Approximate values from a learned model for real and hypothetical materials (not simulated directly).

We ran ML-r2SCAN meta-GGA on a neutral Si vacancy (VSi) in Fe<sub>3</sub>Y<sub>2</sub>Si<sub>6</sub> [P-3m1] (silicon chemical potential at its upper limit) and found that its E<sub>f</sub> is 1.42 eV.
We ran ML-GGA-PBEsol on a (0001)-oriented surface of Al<sub>3</sub>Cu<sub>2</sub>Zn<sub>4</sub> [R3m] and found that its work function Φ is 4.40 eV.
We ran an ML model of a dielectric-dependent hybrid with spin–orbit coupling on PbTiO3/KNbO3 on Ba0.5Sr0.5TiO3(001) (remark: this method failed a lab check) and found that its conduction band step from PbTiO<sub>3</sub> to KNbO<sub>3</sub> is -0.50 eV.
We ran ML-r²SCAN+rVV10 with HSE06 band edges on Fm-3m KCl(100) on Pnma YScO3(001) and found that its valence band step from YScO<sub>3</sub> to KCl is -2.02 eV.
When the GaAs<sub>1−x</sub>P<sub>x</sub> (x = 0.75)/In<sub>x</sub>Ga<sub>1−x</sub>As (x = 0.25) interface on a (001) Al<sub>0.9375</sub>Ga<sub>0.0625</sub>As<sub>0.3125</sub>P<sub>0.6875</sub> substrate is calculated with ML-HSE06 with spin–orbit coupling (remark: this method failed a lab check), the conduction band step from GaAs<sub>0.25</sub>P<sub>0.75</sub> to In<sub>0.25</sub>Ga<sub>0.75</sub>As is -0.40 eV.
When the KZnF<sub>3</sub> (100) [Pm-3m]/InGaN<sub>2</sub> (100) [Pmc2<sub>1</sub>] [wurtzite (11-20)] interface is calculated with ML-r²SCAN+rVV10 with HSE06 band edges, the valence band step from InGaN<sub>2</sub> to KZnF<sub>3</sub> is -2.95 eV.
When Mn<sub>3</sub>Ti<sub>2</sub>Ba<sub>4</sub>GeO<sub>15</sub> [P-31c] is calculated with ML-r²SCAN+U (remark: without LO-TO splitting), the ω<sub>max</sub>(Γ) is 769 cm⁻¹.
When the In<sub>0.4375</sub>Al<sub>0.5625</sub>As<sub>0.4375</sub>P<sub>0.5625</sub>/In<sub>x</sub>Al<sub>1−x</sub>As (x = 0.1875) interface on a (110) InP substrate is calculated with ML-HSE06 with spin–orbit coupling (remark: this method failed a lab check), the valence band step from In<sub>0.1875</sub>Al<sub>0.8125</sub>As to In<sub>0.4375</sub>Al<sub>0.5625</sub>As<sub>0.4375</sub>P<sub>0.5625</sub> is -0.10 eV.
We ran ML-r2SCAN meta-GGA on a La<sub>3</sub>Ti/a-SiO<sub>2</sub> gate stack (remark: a learned potential made the glass; this method failed a lab check) and found that its gate electrode EWF is 3.13 eV.
When a (111)-oriented surface of Al<sub>6</sub>Sr<sub>4</sub>O<sub>12</sub>Se [Fmmm] is calculated with ML-r2SCAN meta-GGA, the surface energy is 1.21 J/m2.
We ran ML-r²SCAN+rVV10 with HSE06 band edges on ThN (100) [Fm-3m] on InGa<sub>3</sub>N<sub>4</sub> (010) [Cm] [wurtzite (11-20)] (remark: this method failed a lab check) and found that its electron Schottky barrier is 0.23 eV.
When Pmc21 AlGaN2(010) [wurtzite (10-10)] on I41/amd TiO2(112) is calculated with ML-r²SCAN+rVV10 with HSE06 band edges, the valence band step from TiO<sub>2</sub> to AlGaN<sub>2</sub> is 1.30 eV.